Machine-learning estimates, not calculations

When Y on La's site next to interstitial C in A-type La2O3 is calculated with ML-predicted HSE06, the energy gain upon Y_La(0) + C_i(-2) → Y_La–C_i(-2) is 0.33 eV.

When a nearest-neighbor pair of a V_O vacancy and an As atom occupying a Hf site in HfZrO4 (Pc) (an ordered alloy) is calculated with ML-estimated HSE06, the binding energy (attraction positive) for As_Hf(-1) + v_O(0) → As_Hf–v_O(-1) is 1.43 eV.

We ran ML-estimated HSE06 on a complex of I in place of one O atom and a K_i interstitial in α-quartz SiO2 and found that its equilibrium binding energy at the conduction band's bottom is 1.12 eV.

When an extra O atom between lattice sites as a nearest neighbour of the Be_Ga substitutional defect in β-Ga2O3 (C2/m) is calculated with surrogate HSE06, the charge-neutral pair binding energy is 1.58 eV.

We ran ML-estimated r2SCAN on migration of interstitial aluminum in ZnS (F-43m) (zinc-blende, charge +1) and found that its migration barrier is 1.07 eV.

We ran ML-estimated HSE06 on a complex of the Sc-on-Al substitution and Zn occupying one Al site at nearest-neighbour separation in α-Al2O3 (remark: shallow levels aren't counted) and found that its +1/0 transition level relative to the CBM (downward) is 7.52 eV.

When interstitial N atoms with charge -3 in fluorite CaF2 is calculated with ML-predicted HSE06, the migration barrier is 1.42 eV.

When the nearest-neighbour configuration of Cu at an interstitial site and a single Cr interstitial in monoclinic HfO2 is calculated with estimated HSE06, the reaction energy gain for Cr_i(-1) + Cu_i(-1) → Cr_i–Cu_i(-2) is 0.5 eV.

We ran estimated r2SCAN on Be atom at an interstitial site carrying total charge 0 in InP (F-43m) (zinc-blende) and found that its migration enthalpy is 1.01 eV.

When Co_int [-1] in CdTe (F-43m) (zinc-blende) is calculated with estimated r2SCAN, the activation energy for migration is 0.59 eV.

We ran ML-predicted HSE06 on silicon replacing a zinc atom next to a cobalt atom at an interstitial site in ZnTe (F-43m) and found that its binding energy (positive if they attract) (Fermi level at the conduction band's bottom) is 0.9 eV.

We ran ML-r2SCAN on vacancy-mediated palladium diffusion in TiSi2 (Fddd) (C54, on Si's site, paired with a vacancy of Si) and found that its energy barrier for diffusion (excluding formation) is 1.28 eV.